Estimates, from a fitted model

# ML-estimated energy gap [electron-volts]
Be3Cd4Te7 (beryllium cadmium telluride), 2.4
Sr2Ba2B4O10 [P21/c], 5.4
Fe6H8N2O9F2, 2.5
Si4GeTe3, 0.9
BaLi2SnS1.2Se2.8, 2.4
Al0.11In0.89Sb (aluminum indium antimonide), 0.41
Na2Zn3S4 (sodium zinc sulfide), 3.6
Tl3SbSe3, 1.3
Cu0.3Ag0.7InTe2 (copper silver indium telluride), 0.9
SnAl2GeS6, 2.2
La2ScBrO4, 5.2
Rb2Ni2FeBr8 (rubidium nickel iron bromide), 2.2
Sc0.3Ga0.7N (scandium gallium nitride) [P63mc], 3.6
MgBeSn2As4 (magnesium beryllium tin arsenide), 1.1
FeN2Li2O2, 2.1
Rb2LuS6 (rubidium lutetium sulfide), 2.7
Mn2NdAs5O18, 2.4
RbTiCuSe3 (rubidium titanium copper selenide), 0.49
O0.3K0.7, 2.7
Sr2TiSe0.12O2.88F2, 3.0
Cs2HgSeSH4O2, 2.4
Rb0.94K0.06Sn2Br5 (rubidium potassium tin bromide), 3.2
Y7ScSe0.2O11.8, 5.4
Ge4As4Fe, 0.58